ML-r2SCAN+rVV10 gives a film of t-ZrO2(101) on hexagonal CuScO2(10-10) (remark: this method failed a lab check) a work of separation of 1.5 J/m². ML-r2SCAN with HSE06 band edges predicts that a nitrogen substitutional on oxygen in barytocalcite barium calcium carbonate (remark: further charges may be stable) has a transition level above valence band (+1/0) of 0.8 eV. ML-r²SCAN gives the orthorhombic Ca2RhPtMg (133) surface (F222, #22) a work function of 3.2 eV. an ML model of the study of a defect (r2SCAN+rVV10, against HSE06's band edges, with one trapped carrier's self-interaction removed) gives a nitrogen substitutional on tellurium in orthorhombic Be2TeSe (Pna2_1, #33) (remark: further charges may be stable) a defect's formation energy in mid-gap, under the growth that favours it of 1.6 eV. ML-r²SCAN predicts that tetragonal Li2U3V2O15 (I4_1/amd, #141) has a shear modulus of 24 GPa. ML-r2SCAN with hybrid band edges predicts that the interface between a-Ge0.9Al0.1O1.95 and InGaAs2 (remark: a learned potential made the glass; this method failed a lab check) has an electron barrier of 1.8 eV. ML-r2SCAN+rVV10 predicts that monoclinic Cs2AcLaS4 (P2/m, #10) has an electron effective mass of 0.6 electron masses. ML-r2SCAN+rVV10 predicts that orthorhombic TiV2B4 (Immm, #71) has a shear modulus of 249 GPa. ML-r2SCAN+rVV10 with HSE06 band edges predicts that a fluorine substitutional on selenium in monoclinic Cu2HgSiTe3Se (Cm, #8) (remark: further charges may be stable) has a transition level above valence band (+1/0) of 0.7 eV. ML-HSE06 on a learned potential's paths predicts that Li migration by the interstitial mechanism in Li2SnSe3 (Cc) (charge: 1, path: the easiest) has a migration barrier of 0.3 eV. ML-r²SCAN predicts that tetragonal Na2CN2 (sodium carbodiimide) (I4/mmm, #139) has an electron effective mass of 0.5 electron masses. ML-r²SCAN predicts that the monoclinic Yb3Re3Ni8OsRuO24 (10-2) surface (P2/m, #10) has a surface energy of 1.3 J/m².